Calculated results with some random noise added

Task: estimate the approximate hybrid DFT (HSE06) result for In on Si's site next to Sn on Si's site in diamond cubic Si in Fd-3m.
Answer: acceptor level (0/-) below Ec 1.06 eV